Properties predicted by machine learning for real and hypothetical materials (not first-principles results):

When tetragonal TePd<sub>4</sub>Se<sub>8</sub>S<sub>7</sub> (I4mm) is calculated with ML-DFT (r2SCAN), the ε<sub>2</sub> at 2 eV excluding the intraband (Drude) term is 10.